According to ML-DFT-r2SCAN, Ru$_3$Ca/amorphous HfO$_2$ (remark: a learned potential made the glass; this method failed a lab check) has an EWF of 3.38 eV.